Machine-learning estimates, not calculations

We ran ML-estimated HSE on interstitial Be next to interstitial Cr in zinc-blende ZnSe (space group F-43m) and found that its binding energy of the complex for neutral defects (energy cost of separating the pair) is 0.68 eV. When S migration by the interstitial mechanism in GeO2 (space group P3121) (α-quartz, charge -2) is calculated with ML-HSE, the migration barrier is 0.51 eV. When Sn migration by the interstitial mechanism in CdTe (space group F-43m) (zinc-blende, charge +2) is calculated with ML-estimated r²SCAN, the migration barrier is 0.95 eV. We ran ML-estimated HSE on a carbon–fluorine defect pair (C<sub>Ga</sub>–F<sub>N</sub>) in GaN and found that its binding energy of the complex for neutral defects (energy cost of separating the pair) is 2.12 eV. We ran surrogate HSE on a copper–cobalt defect pair (Cu<sub>Zr</sub>–Co<sub>i</sub>) in baddeleyite (O<sub>2</sub>Zr) and found that its binding energy of the complex for Fermi level at the host's own trapped hole's level (energy cost of separating the pair) is 0.68 eV. We ran ML-HSE on an arsenic–vacancy defect pair (As<sub>C</sub>–V<sub>Si</sub>) in 4H-CSi and found that its binding energy of the complex for As<sub>C</sub><sup>1+</sup> + V<sub>Si</sub><sup>4-</sup> → (As<sub>C</sub>-V<sub>Si</sub>)<sup>3-</sup> (energy cost of separating the pair) is 4.03 eV. When In on B's site next to interstitial Be in BN (space group F-43m) is calculated with surrogate HSE, the binding energy of the complex for In<sub>B</sub><sup>0</sup> + Be<sub>i</sub><sup>2+</sup> → (In<sub>B</sub>-Be<sub>i</sub>)<sup>2+</sup> (energy cost of separating the pair) is 0.59 eV. When a sodium–nickel defect pair (Na<sub>Zn</sub>–Ni<sub>Zn</sub>) in OZn is calculated with ML-HSE, the binding energy of the complex for Na<sub>Zn</sub><sup>1-</sup> + Ni<sub>Zn</sub><sup>2+</sup> → (Na<sub>Zn</sub>-Ni<sub>Zn</sub>)<sup>1+</sup> (energy cost of separating the pair) is 1.09 eV.